Surrogate-model predictions

Task: estimate the ML-HSE06 result for a Fe_Hf substitution paired with the O vacancy in ferroelectric orthorhombic HfO2 (remark: shallow levels aren't counted).
Answer: (-1/-2) level measured from the valence band maximum 4.47 eV

Task: estimate the ML-HSE06 result for Ca on Al's site next to interstitial Fe in alpha-Al2O3 (space group R-3c) (remark: shallow levels aren't counted).
Answer: thermodynamic charge transition level (+2/+1) from the valence band 2.09 eV